# Estimates from a network trained on simulations for materials that may not exist

When the Yb/InGaAs2(110) contact is calculated with ML-r2SCAN, the interfacial energy γ is -2.95 J m⁻².
We ran ML-r2SCAN on the TaV2/c-BN(110) contact and found that its interfacial energy γ is 2.91 J m⁻².
We ran ML-r2SCAN on the VPt2/CdSe(000-1) contact and found that its interfacial energy γ is 1.16 J m⁻².
When ScB2 on Ga2AsSb(110) is calculated with ML-r2SCAN, the interfacial energy γ is 1.09 J m⁻².
We ran ML-r2SCAN on Pd5In3 on β-Ga2O3(-201) and found that its interfacial energy γ is 1.42 J m⁻².
We ran ML-r2SCAN on the Au/GaN(10-10) contact and found that its interfacial energy γ is 1.50 J m⁻².
When the Fe3Pt/H-terminated diamond(111) contact is calculated with ML-r2SCAN, the interfacial energy γ is 1.76 J m⁻².
When the Mo2C/Si(111) contact, with Ga segregation is calculated with ML-r2SCAN, the interfacial energy γ is 1.10 J m⁻².
We ran ML-r2SCAN on the WSi2/Ge(110) contact and found that its interfacial energy γ is 1.78 J m⁻².
We ran ML-r2SCAN on the V3Pt/4H-SiC(0001) contact and found that its interfacial energy γ is 1.76 J m⁻².
When the TiZn3/β-Ga2O3(010) contact is calculated with ML-r2SCAN, the interfacial energy γ is -0.28 J m⁻².
We ran ML-r2SCAN on the HfSn/In2AsP(001) contact and found that its interfacial energy γ is 0.04 J m⁻².